Machine-learning estimates, not calculations

Formula; Case; Method; Remark; Result
diamond cubic Si; complex formed by interstitial Si and Li at an interstitial site; ML-HSE06; shallow levels aren't counted; (+1/+3) charge transition level above the VBM 0.13 eV
hexagonal GaN; complex formed by Cl at an interstitial site and a Li-for-Ga substitution; ML-estimated HSE06; shallow levels aren't counted; (0/+1) charge transition level above the VBM 0.47 eV